Estimated by a model fitted to DFT

| formula | symmetry | system | method | remark | result |
|---|---|---|---|---|---|
| monoclinic HfO2 | P21/c | complex of Ti on the Hf sublattice and B at a site normally held by Hf at nearest-neighbour separation | surrogate HSE06 | shallow levels aren't counted | ε(+1/0) referenced to the valence band edge 0.74 eV |
| InGaAs2 | P-4m2 | chromium migration by the interstitial mechanism, ordered zinc-blende, charge +2 | ML-predicted r2SCAN | - | migration barrier 0.6 eV |
| hexagonal La2O3 | - | Ca_La substitutional defect in the first coordination shell of Sn occupying one La site | surrogate HSE06 | shallow levels aren't counted | ε(0/-2) above the valence band maximum 3.72 eV |
| bixbyite In2O3 | - | nearest-neighbor pair of Si at an In site and a S atom occupying an O site | ML-estimated HSE06 | - | complex binding energy for total charge +5 0.49 eV |
| anatase (TiO2) | - | substitutional Cl on the O site as a nearest neighbour of one O atom in place of a host Ti atom | ML-predicted HSE06 | - | association energy for Cl_O(+1) + O_Ti(+2) → Cl_O–O_Ti(+3) 1.56 eV |
| SiC | - | Fe_Si + V_Si complex [0], 4H | surrogate r2SCAN | - | migration barrier 4.66 eV |
| GaN | P63mc | Te on N moving with a neighbouring V_N, q = -2, wurtzite | ML-predicted r2SCAN | - | migration energy 4.63 eV |
| zinc-blende GaP | F-43m | single Se atom replacing P with Na substituting for Ga as its nearest neighbour | ML-estimated HSE06 | shallow levels aren't counted | transition level below conduction band (0/-1) 1.99 eV |
| diamond | - | P occupying one C site next to the Cu_i defect | estimated HSE06 | - | binding energy (positive if they attract) (P_C(0) + Cu_i(-1) → P_C–Cu_i(-1)) 1.67 eV |
| diamond cubic Si | Fd-3m | N_i interstitial next to interstitial Na | surrogate HSE06 | - | energy gain upon N_i(0) + Na_i(+1) → N_i–Na_i(+1) 0.6 eV |
| zinc-blende InP | - | Cl on P's site next to Ga on P's site | surrogate HSE06 | - | binding energy (attraction positive) for Cl_P(+2) + Ga_P(+1) → Cl_P–Ga_P(+3) -0.18 eV |
| YF3 | Pnma | 0 state of the interstitial S atom, orthorhombic | ML-estimated r2SCAN | - | activation energy for migration 0.63 eV |
| quartz-type GeO2 | - | F on the O site beside B at a Ge site | ML-HSE06 | - | binding energy of the pair in charge state 0 2.16 eV |
| TiSi2 | Fddd | I_Ti-V_Ti pair, C54 | ML-estimated r2SCAN | - | long-range migration barrier 4.29 eV |
| tungstenite (WS2) | P63/mmc | nearest-neighbor pair of a Sn atom occupying a W site and Al substituting for W | ML-predicted HSE06 | - | binding energy when E_F lies at the valence band's top 0.12 eV |
| 2H-MoS2 | - | Al_Mo substitutional defect immediately neighbouring N substituting for S | ML-predicted HSE06 | - | energy lowering upon pairing, Al_Mo(-1) + N_S(-1) → Al_Mo–N_S(-2) -0.07 eV |